Estimates for ideal, clean interfaces

cubic LiBr (110) grown on tetragonal BaTiO3 (110) / ML-r2SCAN+rVV10 / W_sep 1.17 J m-2
face-centered cubic Rh (111) grown on orthorhombic TlAgTe (001) / ML-r2SCAN+rVV10 (remark: this method failed a lab check: work of separation) / W_sep 2.08 J m-2
cubic LaMg2 (100) grown on L12 TmIn3 (100) / ML-r2SCAN+rVV10 / W_sep 2.13 J m-2
Pb (111) bonded to B2O3 (01−11) (trigonal boria type) / ML-r2SCAN+rVV10 (remark: this method failed a lab check: a work of adhesion's change between two substrates) / W_sep 0.27 J m-2
bct In (101) grown on tetragonal Ti2N (110) / ML-r2SCAN+rVV10 / W_sep 3.14 J m-2
Pm-3m ThTe(111) on Fm-3m AcH2(111) / ML-r2SCAN+rVV10 / W_sep 1.14 J m-2
P63/mmc Ta2GaC(0001) on P63/mmc La(0001) / ML-r2SCAN+rVV10 / W_sep 3.22 J m-2
hexagonal V2AlC (0001) grown on tetragonal Ta2B (101) / ML-r2SCAN+rVV10 / W_sep 4.9 J m-2
rutile-type IrO2 (100) grown on cubic CoSi2 (110) / ML-r2SCAN+rVV10 / W_sep 3.68 J m-2
cubic Laves phase ZrW2 (100) grown on orthorhombic In4Se3 (010) / ML-r2SCAN+rVV10 (remark: this method failed a lab check: work of separation) / W_sep 1.96 J m-2
CsCl-type HoRh (110) grown on cubic TiCoSb (110) / ML-r2SCAN+rVV10 (remark: this method failed a lab check: work of separation) / W_sep 2.89 J m-2
R-3 Mo3Te4(10-11) on P-31c Ti6O(10-10) / ML-r2SCAN+rVV10 / W_sep 2.63 J m-2
cubic MgAl2O4 (111) grown on rhombohedral CrCl3 (0001) / ML-r2SCAN+rVV10 / W_sep 0.41 J m-2
wurtzite-stannite Cu2HgSiSe4 (010) grown on hexagonal LaSeF (10-10) / ML-r2SCAN+rVV10 / W_sep 0.3 J m-2
Sr(001) on V-ended SrVO3(001) (cubic perovskite structure) / ML-r2SCAN+rVV10 (remark: this method has passed no lab check, and failed one on pairs that react) / W_sep 2.47 J m-2
Pm-3m ScAl3(110) on P-3m1 Ba5Nb4O15(0001) / ML-r2SCAN+rVV10 (remark: this method failed a lab check: work of separation) / W_sep 0.99 J m-2
cubic TaC (100) grown on orthorhombic Ti3B4 (001) / ML-r2SCAN+rVV10 / W_sep 4.89 J m-2
rhombohedral ScBO3 (10-11) grown on monoclinic SrBiO3 (10-1) / ML-r2SCAN+rVV10 / W_sep 1.02 J m-2
cubic VH2 (110) grown on TiAl3-type NbGa3 (101) / ML-r2SCAN+rVV10 / W_sep 2.5 J m-2
B2 NdHg (111) grown on C54 RuAl2 (001) / ML-r2SCAN+rVV10 (remark: this method failed a lab check: work of separation) / W_sep 2.38 J m-2
B32 LiGa (100) grown on cubic LiBr (100) / ML-r2SCAN+rVV10 (remark: this method failed a lab check: work of separation) / W_sep 0.27 J m-2
tetragonal Mo2N (001) grown on cubic Mg3NF3 (100) / ML-r2SCAN+rVV10 (remark: this method failed a lab check: work of separation) / W_sep 2.36 J m-2
P6/mmm YSi2(10-11) on P3121 IrGe4(0001) / ML-r2SCAN+rVV10 / W_sep 2 J m-2
tetragonal BaSrTi2O6 (100) [perovskite (110)] grown on monoclinic Ga2O3 (100) / ML-r2SCAN+rVV10 / W_sep 0.73 J m-2
cubic CoO (100) grown on zinc-blende AgI (110) / ML-r2SCAN+rVV10 / W_sep 0.42 J m-2
hexagonal Nb4AlC3 (0001) grown on orthorhombic Ta5B6 (010) / ML-r2SCAN+rVV10 / W_sep 5.98 J m-2
F-43m GaAs(100) on P63mc PbI2(0001) / ML-r2SCAN+rVV10 / W_sep 0.24 J m-2
hexagonal FeSn (0001) grown on double perovskite Ca3WO6 (001) / ML-r2SCAN+rVV10 (remark: this method failed a lab check: work of separation) / W_sep 1.1 J m-2
TaN (10-10) (P-6m2) grown on full-Heusler Co2FeAl (111) / ML-r2SCAN+rVV10 / W_sep 2.7 J m-2
orthorhombic SrSnO3 (101) grown on defect chalcopyrite ZnIn2Se4 (100) / ML-r2SCAN+rVV10 / W_sep 0.39 J m-2
tetragonal Pt3Ge (101) grown on cubic Fe (111) / ML-r2SCAN+rVV10 / W_sep 4.02 J m-2
cubic Si (100) grown on hexagonal BaAgP (10-10) / ML-r2SCAN+rVV10 / W_sep 1.41 J m-2